These calculated values have been blurred a little, so none is exact.

According to approximate DFT-r2SCAN, the activation barrier for 3D migration (upper bound) for In_i migration in rhombohedral YOF (+1 charge state) equals about 2.43 eV.
Using approximate r2SCAN+rVV10, we find that the work of separation for Al(001) on LiF(001) (rock salt structure) (remark: this method failed a lab check: a work of adhesion's change between two substrates) is 0.41 J/m^2.
In approximate DFT-HSE06, the pairing energy (E_F at the VBM, energy released on pairing) associated with a nearest-neighbor Si_As–S_As pair in GaAs (gallium arsenide) is 0.6 eV.
Density functional theory with approximate DFT-r2SCAN puts the pairing energy (C_Al^3- + Si_Al^1+ ⇌ (C_Al-Si_Al)^2-, energy released on pairing) for C on Al's site next to Si on Al's site in α-Al2O3 (R-3c) (remark: C_Al–Si_Al(-2) has rearranged away from the named sites; the host may rearrange around C_Al–Si_Al(-2); the host may rearrange around C_Al(-3)) at 1.68 eV.
The approximate DFT-r2SCAN result for the dopant energy at the interface relative to that in bulk In0.25Ga0.75As of the Si-on-Ga or Si-on-In substitutional defect at the interface of In0.25Ga0.75As on (001) GaAs (incorporated dose: 0.78x10^14 at/cm2) is 0.1 eV.
For Ca on Al's site next to N on O's site in α-Al2O3 (R-3c), the double acceptor level (1−/2−) above E_v expected from approximate PBE0 is about 4.44 eV.
Evaluating the VBO (WS2 − PtSeS) for PtSeS on WS2 (remark: this method failed a lab check: barrier for holes) with approximate r2SCAN+rVV10 with HSE06 band edges gives about 1.08 eV.
